This document contains no calculations or measurements, only machine-learned estimates of what each named method would give. Some random noise has been added.

For Ti-ended aluminium diboride-type TiB2(0001) covered first with a sheet density of 6.3e14 Cl atoms per cm² and then with Al(001) (remark: not checked against measurements), we find the ML-r2SCAN relaxed work of adhesion to be 0.4 J/m².
Checked the ML-r2SCAN+rVV10 film-substrate work of separation (including relaxation, with the impurity remaining on the surface where it is more stable) for the In(101)/SiC(11-20) (4H structure) interface with B at a coverage of 0.92 ML (remark: this method failed its lab check) and got 1.6 J/m2.
Within ML-r2SCAN+rVV10, the work of separation for Zn(0001) on CrB-type NbB(111) with Cl at a coverage of 0.14 ML trapped beneath the film (remark: this method has passed no lab check, and failed one on pairs that react) comes to 1.77 J/m².
As for Ni(111) on Y2SiO5(-111) (X2 oxyorthosilicate structure) with 14.5 atoms/nm² of Mn trapped beneath the film (remark: not checked against measurements), the relaxed separation energy per unit area with ML-r2SCAN comes out at about 1.9 J/m2.
The ML-r2SCAN functional places the work of separation (relaxed, with the impurity staying on whichever surface gives the lower energy) for the Ir(111)-on-MoB2(01-12) (rhombohedral MoB2 structure) interface carrying S at 8.1 atoms per nm² (remark: not checked against measurements) at 0.63 J/m2.
Checked the ML-r2SCAN work of separation (relaxed separated slabs minus the joined interface, per unit area, with the impurity on its preferred side) for the Tl(0001)/anti-rutile-type Ti2N(110) boundary decorated with N at 11.4 atoms per nm² (remark: not checked against measurements) and got 0.10 J/m2.
The predicted relaxed separation energy per unit area for Rh(001) in contact with tetragonal zirconia-type HfO2(101) across an interface containing 8.9 B atoms per square nanometre (remark: this method failed a lab check: a work of adhesion's change between two substrates), using ML-r2SCAN+rVV10, is 2.1 J/m².
The relaxed film-substrate work of separation for a layer of TiN(001) on a substrate of Ta-ended 211 MAX-type Ta2AlC(0001) with 9.2e14 atoms/cm² of C sandwiched between them (remark: not checked against measurements), according to ML-r2SCAN, is about 1.3 J/m2.
The table lists the ML-r2SCAN film-substrate work of separation (including relaxation, with the impurity remaining on the surface where it is more stable) for a film of NiAl(110) on N-ended ε-TaN-type TaN(11-21) with an amount of Al equivalent to 0.42 ML at the interface (remark: not checked against measurements) as 2.24 J/m².
The ML-r2SCAN+rVV10 result for the separation energy per unit area (after relaxation, impurity kept on the side that minimizes the energy) of Rh(111) bonded to ZrO2(-111) (baddeleyite structure) with F at a dose of 8.3e14 cm^-2 in between (remark: this method failed a lab check: a work of adhesion's change between two substrates) is 1.79 J/m².
The value we adopt for the ML-r2SCAN+rVV10 work of adhesion (energy per area to part the interface into relaxed surfaces, leaving the impurity where the energy is lower) of V(110) in contact with fluorite-type PbF2(111) across an interface containing an amount of S equivalent to 0.73 ML (remark: this method failed a lab check: a work of adhesion's change between two substrates) is 0.5 J/m².
Within ML-r2SCAN+rVV10, the work of adhesion (energy per area to part the interface into relaxed surfaces, leaving the impurity where the energy is lower) for the Sb(0001)/Hf-ended HfB2(0001) (aluminium diboride structure) interface after the addition of an amount of Si equivalent to 1.43 ML (remark: this method has passed no lab check, and failed one on pairs that react) comes to 0.85 J/m².
Next is W(110) on rock salt-type TiC(001) with C at an areal density of 13.1 nm^-2 between them (remark: this method has passed no lab check, and failed one on pairs that react), where ML-r2SCAN+rVV10 puts the relaxed separation work at 2.73 J/m2.
